As and Sc on each other's sites in SrSc3TcAs5O15 [R-3] (charge: 0) was studied in ML-DFT (r2SCAN), where its antisite pair formation energy (nearby sites) equals 2.28 eV.